Surrogate-model predictions

Compound, Symmetry, System, Functional, Remark, Result
fluorite CaF2, -, Be_Ca + V_Ca complex carrying total charge -2, ML-predicted r2SCAN, -, rate-limiting migration barrier 1.49 eV
SnO, P4/nmm, "silicon migration by the interstitial mechanism, tetragonal, charge +4", ML-HSE06, -, migration barrier 1.37 eV
diamond cubic Si, Fd-3m, nearest-neighbour pair of Ag on the Si sublattice and a single Mg atom replacing Si, ML-predicted HSE06, shallow levels aren't counted, ε(0/-1) above the valence band maximum 0.57 eV
GaN, P63mc, "Ag migration by the interstitial mechanism, wurtzite, charge +1", ML-predicted r2SCAN, -, diffusion barrier 0.8 eV
β-Ga2O3, -, substitutional Mo on the Ga sublattice paired with substitutional Zn on the Ga sublattice, ML-HSE06, shallow levels aren't counted, (+2/+1) level measured from the valence band maximum 1.75 eV
monoclinic HfO2, -, Ta_Hf-W_Hf complex, ML-estimated HSE06, -, fixed-charge binding energy (q = -1) 0.17 eV
Y3Al5O12, -, "Cr_i carrying total charge +2, garnet", ML-estimated r2SCAN, -, migration barrier 0.88 eV
C, Fd-3m, "interstitial Fe next to interstitial vanadium (V, which isn't a vacancy)", ML-predicted hybrid DFT (HSE06), -, "binding energy (Feᵢ¹⁺ + vanadiumᵢ²⁺ → (Feᵢ–vanadiumᵢ)³⁺, > 0 is attractive) -0.75 eV"
SrTiO3, I4/mcm, "I substituting O and migrating via a O vacancy in charge state +1, tetragonal", ML-HSE06, -, migration energy 2.36 eV
2H-MoS2, P63/mmc, nearest-neighbor pair of an O atom occupying a S site and a Cl atom occupying a S site, ML-HSE06, shallow levels aren't counted, energy of the +1/0 transition below the conduction band bottom 0.56 eV
cubic BAs, F-43m, F on As's site next to interstitial C, ML-HSE06, -, energy released by the reaction F_As(+1) + C_i(0) → F_As–C_i(+1) 2.17 eV
zinc-blende AlAs, -, La on Al's site next to interstitial C, ML-estimated HSE06, -, binding energy for all-neutral constituents 0.45 eV
zinc-blende CdTe, F-43m, Mg on Cd's site next to W on Cd's site, surrogate HSE06, -, "energy lowering upon pairing, Mg_Cd(0) + W_Cd(+1) → Mg_Cd–W_Cd(+1) 0.08 eV"
SiC, P63mc, "Ni interstitial, q = +2, 4H", ML-predicted HSE06, -, energy barrier for diffusion (excluding formation) 2.32 eV
ZrN, Fm-3m, "vacancy-mediated palladium diffusion, rock-salt, on N's site, paired with a vacancy of N", estimated r2SCAN, -, migration barrier 3.56 eV
diamond-cubic Ge, -, Pd_Ge substitution next to Zn on the Ge site, surrogate HSE06, -, neutral complex dissociation energy 1.13 eV